Surrogate-model predictions

## wurtzite GaN in P63mc, Mo_Ga-O_N complex
surrogate HSE06 results
remark: shallow levels aren't counted
E(+2/+1) − E_VBM: 1.72 eV

## wurtzite AlN, interstitial Al next to interstitial Na
surrogate HSE06 results
remark: shallow levels aren't counted
0/-1 thermodynamic level (from VBM): 5.58 eV

## hexagonal La2O3, W on the La sublattice and Cr at an interstitial site side by side
surrogate HSE06 results
remark: shallow levels aren't counted
ε(+7/+6) above the valence band maximum: 0.89 eV

## zinc-blende SiGe, Al_Ge-Se_Ge complex, an ordered alloy
ML-HSE06 results
remark: shallow levels aren't counted
transition level above valence band (0/-1): 1.01 eV